Estimated by a model fitted to DFT

## I4/mmm MoSi2(110) on P3121 BeF2(10-10)
ML-predicted r²SCAN+rVV10 results
remark: this method failed a lab check: work of separation
work of separation: 0.63 J/m²

## Zr(0001) deposited on LiF(001)
ML-predicted r²SCAN+rVV10 results
remark: this method failed a lab check: a work of adhesion's change between two substrates
work of separation: 0.54 J/m²